README: all listed values are machine-learned estimates of what the stated method would give and should not be cited as calculations or measurements. Some random noise has been added.

For reference, the ML-estimated HSE06 binding energy for neutral pair from neutral constituents (energy released on pairing) for the Zn–Ta complex (Zn_i–Ta_Si) in zinc-blende GeSi (an ordered alloy) is 3.24 eV.
ML-estimated HSE06 | a Cd_Si-Fe_i pair in diamond cubic silicon | binding energy of the complex for neutral defects (positive = bound) | about 1.7 eV
We report the ML-estimated HSE06 total complex binding energy (summed formation energies of the neutral constituents minus that of the neutral cluster) for a vacancy whose nearest neighbours include one As and three Mg in diamond cubic silicon (Fd3̄m, No. 227) as 6.3 eV.
The ML-estimated HSE06 value of the association energy for neutral pair from neutral constituents (isolated defects minus complex) for the S–Ag complex (S_Si–Ag_Si) in elemental silicon is about 2.50 eV.
Within the ML-estimated HSE06 approximation, the pair binding energy for neutral defects (positive = bound) for Zn on Ge's site next to interstitial Mo in diamond-cubic Ge (Fd-3m) takes the value 1.8 eV.
Property: binding energy of the complex (energy cost of separating the pair) for neutral defects; system: the magnesium–lanthanum complex (Mg_Ge–La_Ge) in zinc-blende Si0.5Ge0.5 (atomically ordered alloy); ML-estimated HSE06 value: 1.47 eV.
If you need the complex binding energy for neutral defects (> 0 is attractive) for Au on Ge's site next to interstitial Ag in diamond-cubic Ge (Fd-3m), ML-estimated HSE06 gives about 1.3 eV.
For a system consisting of Ti on Ge's site next to interstitial Mn in diamond-cubic Ge (Fd-3m), the ML-estimated HSE06 pairing energy (positive means attraction) for neutral pair from neutral constituents is 2.83 eV.
Result for the germanium-selenium pair (Ge_Si–Se_Si) in silicon (Si), ML-estimated HSE06 level, binding energy Eb (> 0 is attractive) for neutral defects: 0.2 eV.
